# Approximate values from a learned model for materials that may not exist

ML-r²SCAN gives CaHgBe(SO4)F4 [Pmma, no. 51] a cohesive energy per atom of 4.50 eV/atom. ML-r²SCAN predicts that Ca3Te2Pd27S4 [P21/m, no. 11] has a cohesive energy per atom of 4.12 eV/atom. ML-r²SCAN predicts that Mg3AgGa2 [P4/mmm, no. 123] has a cohesive energy per atom of 2.40 eV/atom. ML-r2SCAN+rVV10 gives KNa7(C2O4)4 [P1, no. 1] a cohesive energy per atom of 5.25 eV/atom. ML-r²SCAN predicts that NbSn3Sb3Pd12Rh2 [C2/m, no. 12] has a cohesive energy per atom of 4.43 eV/atom. ML-r²SCAN predicts that Sr3MgSi2O8 (tristrontium magnesium disilicate) [P-3m1, no. 164] has a cohesive energy per atom of 6.02 eV/atom. ML-r²SCAN predicts that Pt4Zn [P-3m1, no. 164] has a cohesive energy per atom of 5.10 eV/atom. ML-r²SCAN predicts that NaVTeO6 [P-31c] has a cohesive energy per atom of 4.59 eV/atom. ML-r²SCAN gives ScFeNb4 [P-1] a cohesive energy per atom of 5.67 eV/atom. ML-r²SCAN predicts that monoclinic potassium hexafluoroyttrate has a cohesive energy per atom of 4.73 eV/atom. ML-r²SCAN predicts that Ni2GaSeS2 [P-1, no. 2] has a cohesive energy per atom of 3.88 eV/atom. ML-r²SCAN gives Cs2SiTeS2 [C2/m, no. 12] a cohesive energy per atom of 3.56 eV/atom. ML-r2SCAN+rVV10 gives RbCeAuSe3 [Cmcm] a cohesive energy per atom of 4.25 eV/atom. ML-r²SCAN gives In5Ga15Sb4N16 [Pca21, no. 29] a cohesive energy per atom of 3.90 eV/atom. ML-r²SCAN predicts that Rb3Bi3Ti4V2O18 [P2, no. 3] has a cohesive energy per atom of 5.47 eV/atom. ML-r²SCAN predicts that MgBe3GeOs [P312, no. 149] has a cohesive energy per atom of 4.34 eV/atom. ML-r²SCAN predicts that Sr8TiNb6SnO24 [R-3m, no. 166] has a cohesive energy per atom of 6.34 eV/atom. ML-r²SCAN gives BaCo2Si [P63/mmc] a cohesive energy per atom of 4.28 eV/atom. ML-r²SCAN predicts that ScRuRhAl [Pmmm, no. 47] has a cohesive energy per atom of 5.74 eV/atom. ML-r²SCAN predicts that MgZrBi [I4/mmm, no. 139] has a cohesive energy per atom of 3.59 eV/atom. ML-r²SCAN predicts that Th21Al14SbTe14Se [P-62m, no. 189] has a cohesive energy per atom of 5.18 eV/atom. ML-r²SCAN predicts that In2PbSi [P-42c, no. 112] has a cohesive energy per atom of 2.93 eV/atom. ML-r²SCAN predicts that Zr6Ge2O [P4/mnc, no. 128] has a cohesive energy per atom of 6.08 eV/atom. ML-r2SCAN+rVV10 gives H3AlS3 [P-1] a cohesive energy per atom of 3.46 eV/atom. ML-r²SCAN gives MoNi4Ru [Cmcm, no. 63] a cohesive energy per atom of 5.08 eV/atom. ML-r²SCAN gives ThCo2Si2 [P4/nmm, no. 129] a cohesive energy per atom of 5.67 eV/atom. ML-r²SCAN gives Sr2MgAg3As4 [P-4m2] a cohesive energy per atom of 3.18 eV/atom. ML-r²SCAN predicts that MgCu2Ga2 [R-3m, no. 166] has a cohesive energy per atom of 3.16 eV/atom. ML-r²SCAN gives Zn3Ga8Sb6Pt16 [R3m, no. 160] a cohesive energy per atom of 4.57 eV/atom. ML-r²SCAN gives Ti5Mo7 [P4/mmm, no. 123] a cohesive energy per atom of 5.28 eV/atom. ML-r²SCAN gives Rb2Tl5SnAs2 [C2/m, no. 12] a cohesive energy per atom of 2.30 eV/atom. ML-r²SCAN gives MnNiIr6 [P4/mmm, no. 123] a cohesive energy per atom of 6.42 eV/atom.